tetragonal K2HgO2 (001)/rhombohedral AgScO2 (0001) junction; ML-r²SCAN+rVV10 with HSE06 band edges; valence offset (film less substrate): -0.75 eV
Ti4Ga2CN [P-3m1]; ML-r²SCAN; plasma frequency: 3.34 eV
trigonal Ti2Co5Cu3Ag10O20 [P312]; ML-HSE06; electronic permittivity: 6.94
RhPd2Au3Re4 [Amm2], (001) surface; ML-r²SCAN; adsorption energy of CH3 by r2SCAN: 0.83 eV
tetragonal ScCuAs2 [P4/nmm], (112)-oriented surface; an ML model of the study of adsorption in HSE06+D4 (starting from r²SCAN's structures); adsorption energy of OH by HSE06+D4: -1.21 eV
interface of In0.125Ga0.875As0.1875Sb0.8125 with indium phosphide, (001) orientation, at the in-plane lattice constant of InAs; ML-HSE06 + SOC (remark: this method failed a lab check); hole barrier from the first layer into the second: 0.79 eV
Sc3Si5 on AlGaN2 (10-10); ML-r²SCAN with HSE06 band edges (remark: this method failed a lab check); electron barrier: 1.51 eV
interface of Na0.5K0.5NbO3 with sodium antimonate, (001) orientation, at the in-plane lattice constant of BaTiO3; an ML model of a dielectric-dependent hybrid + SOC (remark: this method failed a lab check); hole barrier from the first layer into the second: 0.61 eV
orthorhombic Cu3AsO4 [P2_12_12_1]; ML-r²SCAN+U; mean electron mass: 0.76 m_e
ScRh3 on 3C-SiC (110); ML-r²SCAN with HSE06 band edges (remark: this method failed a lab check); electron barrier: 0.61 eV
GaAlSb2 [P-4m2], Si on Ga's site; ML-r²SCAN+rVV10 with HSE06 band edges (remark: further charges may be stable); transition level above valence band (+1/0): 1.08 eV
Al on amorphous SiO2; ML-r²SCAN (remark: a learned potential made the glass; this method failed a lab check); effective work function: 3.93 eV
amorphous AlN (2.608 g/cc); ML-r²SCAN (remark: a learned potential made the glass); static dielectric constant: 8.7
ThSi2 [I41/amd], (001) surface; ML-r²SCAN; work function: 4.41 eV
orthorhombic potassium borofluoride [Pnma]; ML-r²SCAN; predicted band gap: 7.71 eV
cubic lutetium monosulfide (100) contact to rhombohedral gallium fluoride (10-14); ML-r²SCAN+rVV10 with HSE06 band edges (remark: this method failed a lab check); electron barrier: 0.68 eV
monoclinic Rb2H28C17O23 [Pc]; ML-r²SCAN+rVV10 (remark: without LO-TO splitting); top optical phonon: 3595 cm-1
BiSe2O5(OH) bilayer; ML-r²SCAN+rVV10 (remark: this method failed a lab check); work of separation: 0.300 J/m²
interface of Ga0.5Al0.5As with Al0.875In0.125P, (001) orientation, at the in-plane lattice constant of In0.6875Ga0.3125P; ML-HSE06 + SOC (remark: this method failed a lab check); hole barrier from the first layer into the second: 0.52 eV
AuSe2Cl bilayer; ML-r²SCAN+rVV10 (remark: this method failed a lab check); work of separation: 0.286 J/m²
orthorhombic Ni9Co2Pd [Cmmm]; ML-r²SCAN; predicted band gap: 0.00 eV
hexagonal metallic silver [P6_3/mmc], isolated Mn impurity; ML-r²SCAN; heat of solution from its element: 0.23 eV
hexagonal AcInTeO6 [P6_3mc], (10-10)-oriented surface, from the bulk band edges; ML-HSE06; ionization energy: 7.62 eV
monoclinic Y3Cu2In4 [C2/m]; ML-r²SCAN; predicted band gap: 0.00 eV
ScGaAs2S8 [P222]; ML-HSE06; electronic permittivity: 4.36
tetragonal Ir4PdAl5 [P4/mmm]; ML-r²SCAN; bulk modulus: 230 GPa
BaYCuSe3 [Cmcm]; ML-r²SCAN; mean electron mass: 0.57 m_e
trigonal Nb4TaB4N3 [P-3m1]; ML-PBEsol; bulk modulus: 326 GPa
titanium disilicide (001) [Fddd] contact to tetragonal tin(IV) fluoride (001); ML-r²SCAN+rVV10 with HSE06 band edges (remark: this method failed a lab check); electron barrier: 0.01 eV
R-3m PtTe(0001) on P63/mmc Na3P(0001); ML-r²SCAN+rVV10 with HSE06 band edges (remark: this method failed a lab check); electron barrier: 0.71 eV
hexagonal zinc metal [P6_3/mmc], isolated Ti impurity; ML-r²SCAN; heat of solution from its element: -0.22 eV
interface of Si0.625Ge0.25Sn0.125 with silicon, (001) orientation, at the in-plane lattice constant of Ge; ML-HSE06 + SOC (remark: this method failed a lab check); hole barrier from the first layer into the second: 0.21 eV